crystal & space group & case & method & remark & result \\
\hline
TiFe4Pd5 & P4/mmm & - & ML-DFT-r2SCAN & - & interband ε2 (0.5 eV) 60 \\
Cu7Mg6Ni2Sc & Pca2_1 & - & ML-DFT-r2SCAN & - & interband ε2 (1.25 eV) 26.7 \\
As2CaSe4 & R-3m & - & ML-DFT-HSE06 & - & estimated least direct gap 1.14 eV \\
Al2B2CMn4 & P4/mmm & - & ML-DFT-r2SCAN & - & largest spin moment within a sphere 2.53 μB \\
K4Pu3S8V & R-3m & - & ML-DFT-r2SCAN & - & magnetisation 0.505 T \\
Rh2S2Tl & I4/mmm & - & ML-DFT-r2SCAN & - & lowest plasmon 10.8 eV \\
F-43m ZnSe(100) on Ia-3 La2O3(110) & - & - & ML-r2SCAN+rVV10 & - & interface dipole 2.45 eV \\
Si8H15C8N2O4F & P-1 & - & ML-r2SCAN+rVV10 & - & distance to the next valence band 0.036 eV \\
Al2GeNa2Sb & P4mm & - & ML-DFT-r2SCAN & - & resistivity times mean free path along worst axis 268 ×10⁻¹⁶ Ω m² \\
As3InO9 & Cc & - & ML-DFT-r2SCAN & - & electron Frohlich coupling 2.05 \\
C6Ni5TaTb2W3 & P6/mmm & Vac_C^{×} defect, carbon-rich environment & ML-DFT-r2SCAN & 4f moments left out & change of net moment 0.00 μB \\
Cr2DyRh2Tb & Pmma & - & ML-DFT-r2SCAN & - & sunlight absorbed by an opaque piece 42.4 % \\
As2CaO8Ti(001) surface & C2/m & - & ML-DFT-r2SCAN & - & filled surface states above valence top 0.152 eV \\
tetragonal Ni3P(110)/PbFCl-type BaHCl(101) interface & - & - & ML-r2SCAN+rVV10 & - & interface dipole 1.11 eV \\
AsCd2Co3ReS7 & P-43m & - & ML-DFT-r2SCAN & - & density 5.24 g/cm³ \\
Pm2O2S & P-3m1 & - & ML-DFT-HSE06 & - & birefringence 0.005 \\